Estimates from a network trained on simulations for real and hypothetical materials:

1L-PdS₂/Os(10-10) interface | ML-r2SCAN+rVV10 with HSE06 band edges (remark: this method failed a lab check) | n-type SBH: 1.02 eV
trigonal NbAlPtO₆(0001) slab [P312] | ML-DFT (r2SCAN) | specific surface energy: 1.29 J/m²
orthorhombic CrB(010) on top of trigonal CaO₂H₂(0001) | ML-r2SCAN+rVV10 with HSE06 band edges (remark: this method failed a lab check) | n-type SBH: 1.68 eV
film of Hf₂Pd on Ge(111) | ML-DFT (r2SCAN) | interface energy E_int: 0.18 J/m²
cubic TmLaO₃ [I-43m] | ML-DFT (r2SCAN) (remark: without LO-TO splitting) | highest Γ-point phonon frequency: 578 1/cm
InP3 on 4H-SiC(000-1) | ML-r2SCAN with HSE06 band edges (remark: this method failed a lab check) | n-type SBH: 1.19 eV
amorphous Ge56Y44 oxynitride with 29% N | ML-hybrid DFT (HSE06) (remark: a learned potential made the glass) | estimated band gap (tail states included): 3.86 eV
Al₀.₆₄Zn₀.₂₇Ti₀.₀₉O₁.₄₁ glass | ML-r2SCAN with HSE06's shift (remark: a learned potential made the glass; this method failed a lab check) | estimated Tauc band gap: 4.38 eV
Y2CuScTe5 [Cmc21] | ML-hybrid DFT (HSE06) | estimated band-gap energy: 0.51 eV
RbV2O5 [Cmcm], (100) surface | ML-DFT (r2SCAN) | WF: 3.52 eV
monoclinic MoTiO₄F₂ [P2₁/m] | ML-hybrid DFT (HSE06) | estimated band-gap energy: 3.72 eV
orthorhombic UCuTlSe₃(010) slab [Cmcm], from the bulk band edges | ML-hybrid DFT (HSE06) | ionization energy: 4.63 eV
orthorhombic WHfZnO₆(001) slab [Pbcn] | ML-RPBE | energy of adsorption of CH₃ (GGA-RPBE): 1.32 eV
monoclinic Ta₄AgY₁₁O₂₈ [P2] | ML-hybrid DFT (HSE06) | estimated band-gap energy: 1.82 eV
tetragonal Bi₂NpLi(001) slab [P4/nmm] | ML-DFT (r2SCAN) | specific surface energy: 0.65 J/m²
Ge5Si11 [Cm], Al on Ge's site, in the growth that favours it most | ML-r2SCAN with HSE06 band edges (remark: further charges may be stable) | defect formation energy with EF halfway between the VBM and CBM: 0.36 eV
Sb(0001) on MgGa2O4(001) (spinel structure) | ML-r2SCAN+rVV10 with HSE06 band edges | n-type SBH: 1.91 eV
CaTiO3 [Pm-3m] | ML-DFT (r2SCAN) | average electron effective mass: 0.69 m₀
orthorhombic BaPd(010) on top of tetragonal InGaSb₂(001) [zincblende (100)] | ML-r2SCAN+rVV10 with HSE06 band edges (remark: this method failed a lab check) | n-type SBH: -0.02 eV
film of PdCoO₂ on 4H-SiC(000-1) | ML-r2SCAN with HSE06 band edges (remark: this method failed a lab check) | n-type SBH: 1.76 eV
1L-InSe/Ag(111) interface | ML-r2SCAN+rVV10 with HSE06 band edges (remark: this method failed a lab check) | n-type SBH: 0.14 eV
rhombohedral Al₂GaMgSb₃Se [R3m] | ML-hybrid DFT (HSE06) | estimated band-gap energy: 1.24 eV
AcVF3 [Pnma], (112) surface | ML-DFT (r2SCAN) | ionization energy: 2.78 eV
silicon aluminum zirconium oxynitride glass (Si₀.₅₆Al₀.₂₆Zr₀.₁₈O₀.₉₁₆N₀.₆₃₆) | ML-r2SCAN+rVV10 (remark: a learned potential made the glass) | tensile modulus: 150 GPa
La3Sn7 on Si(110), with segregated Te | ML-DFT (r2SCAN) | interface energy E_int: 0.45 J/m²
trigonal Ca₂Y₃CrP₃Rh₉ [P3m1] | ML-DFT (r2SCAN) | plasma frequency ωp: 2.42 eV
beta-TiBa₂O₄, Hf substitutional on Ba (Hf_Ba) | ML-hybrid DFT (HSE06) (remark: further charges may be stable) | donor level (+1/0) above Ev: 4.90 eV
tetragonal HfPtNiO₆ [P4₂nm], T = 300 K | ML-r2SCAN+U | lattice contribution to thermal conductivity in the isotopically pure limit: 6.6 W m-1 K-1
interface of Si₀.₆₈₇₅Ge₀.₂₁₈₇₅Sn₀.₀₉₃₇₅ with Ge, coherently strained to (110)-oriented Si₀.₄₀₆₂₅Ge₀.₅₉₃₇₅ | ML-HSE06 + SOC (remark: this method failed a lab check) | conduction band discontinuity ΔEc (positive if higher in Ge): 0.24 eV
Hf₀.₉₇Nb₀.₀₃Ox glass | ML-r2SCAN+rVV10 (remark: a learned potential made the glass) | density (d): 9.40 g/cc
monoclinic MgCaCl₄ [P2/m] | ML-r2SCAN+rVV10 | effective mass of a hole (m*h): 2.14 m₀
triclinic WNiFe₂TaSrO₁₀ [P-1] | ML-r2SCAN+U (remark: without LO-TO splitting) | highest Γ-point phonon frequency: 849 1/cm